Crystal	Symmetry	Functional	CIELAB lightness L*
LaCo<sub>3</sub>Sn<sub>2</sub>Pd<sub>5</sub>Au<sub>3</sub>	P2/m	ML-r2SCAN	79.5
Ni<sub>4</sub>Au<sub>3</sub>Sb<sub>2</sub>	C2/m	ML-r2SCAN	77.1
Fe4W3Cr2	C2/m	ML-r2SCAN	80.4
Ca4Y4Zn2InNi	P4/mmm	ML-r2SCAN	78.7
Ni9Ge4B2	R-3m	ML-r2SCAN	76.8
Ru4OGe	I41md	ML-r2SCAN	83.4
BaHfV<sub>4</sub>Fe<sub>4</sub>Co<sub>7</sub>	P-3m1	ML-r2SCAN	79.1
MgPdTi<sub>3</sub>	P2/m	ML-r2SCAN	81.9
Au<sub>2</sub>IrS<sub>2</sub>	Ibam	ML-r2SCAN	69.2
SrNiIn	Pnma	ML-r2SCAN	78.8
Ir<sub>3</sub>PtP<sub>8</sub>	R-3	ML-r2SCAN	70.6
Pu2Cu4Au2F	Cmmm	ML-r2SCAN	77.4